At the ML-HSE06 + SOC level, the interface of ZnTe with In0.25Al0.75As0.1875Sb0.8125, (110) orientation, at the in-plane lattice constant of InSb (remark: this method failed a lab check) shows a hole barrier from the first layer into the second layer of -0.3 eV. At the ML-HSE level, trigonal Pt2FeNp3Sr8N14 (#156) shows an estimated band gap of 0.9 eV. At the ML-r2SCAN+rVV10 level, orthorhombic NiMg2Ba (#63) shows a ΔH_f of 0.0 eV/atom. According to ML-r²SCAN, cubic Co16Ti6Si7 (#225) (remark: without LO-TO splitting) has a maximum zone-center phonon frequency (no LO-TO splitting) of 485 cm^-1. At the ML-r2SCAN+rVV10 with HSE06 band edges level, Ir (111) on top of YTaO4 (010) shows an n-SBH of 1.6 eV. At the ML-r2SCAN+rVV10 with HSE06 band edges level, monolayer GeSe/AuIn2 (111) (remark: this method failed a lab check) shows an n-SBH of 0.8 eV. At the ML-r²SCAN level, SrPd2Bi (P63/mmc) shows a ΔH_f of -0.6 eV/atom. At the ML-r2SCAN and r2SCAN+rVV10 level, CaB2N2H10 (C2) shows an ε(0) of 5.4. According to ML-r²SCAN, crystalline ZrCrN2 on amorphous Al2O3 with 2 O/nm² between them (remark: a learned potential made the glass; this method failed a lab check) has an effective metal work function of 4.1 eV. According to ML-r²SCAN, tetragonal Ir4VNbSc2Sb4 (#82) has a bulk modulus B_0 of 159 GPa. At the ML-r2SCAN+rVV10 level, rhombohedral SrSn2As2 (0001) deposited on cubic SrS (100) (remark: this method failed a lab check) shows an interfacial work of separation of 0.4 J/m2. According to ML-r²SCAN, monoclinic Ga2Mn4Sr3 (#12) has a bulk modulus B_0 of 38 GPa.